At the ML-r²SCAN level, YTiO$_2$N (I2$_1$2$_1$2$_1$) shows a hole mass of 1.43 m_e.
At the ML-r²SCAN level, MgNi$_2$Si$_2$ (Cmcm) shows a formation energy of -0.37 eV/atom.
According to ML-r2SCAN with HSE06 band edges, the ZrZn$_2$/Ge(110) interface (remark: this method failed a lab check) has an electron barrier of 0.46 eV.
According to ML-r²SCAN, a neutral Cu vacancy in Cu2HgSiSe4 (I-42m) (Cu-rich) has a formation energy of 0.17 eV.
At the ML-r2SCAN with HSE06 band edges level, a Ba antisite on the Hf site (Ba$_{\mathrm{Hf}}$) in Ba$_2$HfO$_4$ (I4/mmm) (in the growth that favours it most) (remark: further charges may be stable) shows a formation energy with Fermi level in mid gap of 3.29 eV.
According to ML-r2SCAN+rVV10 with HSE06 band edges, interstitial H in SrCa2P2 (P-3m1) (in the growth that favours it most) (remark: further charges may be stable) has a formation energy with Fermi level in mid gap of 1.19 eV.
According to ML-r2SCAN+rVV10, tetragonal CoPt(001) on monoclinic HfO$_2$(111) (remark: this method failed a lab check) has a work of separation of 1.66 J/m².
According to ML-r2SCAN+rVV10, Sc$_2$ZrO$_5$ (Pnma) has a static dielectric constant of 34.4.
At the ML-r2SCAN with HSE06 band edges level, O vacancy in Cr5O12 (P21/c) (in the growth that favours it most) (remark: further charges may be stable) shows a formation energy with Fermi level in mid gap of 1.26 eV.
At the ML-r²SCAN level, a (001)-oriented surface of CaB$_2$C$_{16}$ (C2/m) shows a surface energy of 0.37 J/m2.
At the ML-r²SCAN level, the (010) surface of ScRh6Ga5 (Cmmm) shows an adsorption energy of H by r2SCAN of -0.38 eV.
According to ML-r²SCAN, PrTa$_2$Zn$_9$ (R$\bar{3}$m) (remark: 4f levels left out) has a predicted band gap of 0.00 eV.
According to ML-r2SCAN+D3, a-Se$_{0.58}$Ge$_{0.22}$Te$_{0.2}$ (remark: a learned potential made the glass) has a formation energy of -0.09 eV/atom.
According to an ML model of the study of adsorption in HSE06 (starting from r2SCAN's structures), a (101)-oriented surface of ScRhGe (Pnma) has an adsorption energy of H by HSE06 of -0.87 eV.
At the ML-r²SCAN level, Hf$_3$Mn$_2$Cu (P4/mmm) shows a shear modulus of 52 GPa.
According to ML-r2SCAN+U, Bi$_2$V$_2$O$_7$ (C2) has a predicted band gap of 0.79 eV.
According to ML-r²SCAN, a crystalline V$_3$In gate on a-ZrO$_2$, interfacial oxygen 4.5 nm⁻² (remark: a learned potential made the glass; this method failed a lab check) has an effective work function of 3.86 eV.
According to ML-r²SCAN, a neutral Y vacancy in Y2SeNi2 (P21) (Y-rich) has a formation energy of 2.93 eV.
According to ML-r2SCAN with HSE06 band edges, the Ta$_5$As$_4$/β-Ga$_2$O$_3$($\bar{2}$01) interface (remark: this method failed a lab check) has an electron barrier of 0.06 eV.
At the ML-r²SCAN level, potassium dihydrogen orthovanadate (KVO$_2$(OH)$_2$) (P2$_1$) shows a hole mass of 14.0 m_e.
At the ML-r²SCAN level, TaNb$_2$N$_5$ (C2/m) shows a bulk modulus of 214 GPa.
According to ML-r²SCAN, MnNiBaGa (F-43m) has a formation energy of -0.13 eV/atom.
According to ML-r²SCAN, amorphous W55Hf45 oxide (remark: a learned potential made the glass) has a static dielectric constant of 12.0.
According to ML-r²SCAN, Ni$_{14}$Cr (P4$_2$/mnm) has a formation energy of 0.04 eV/atom.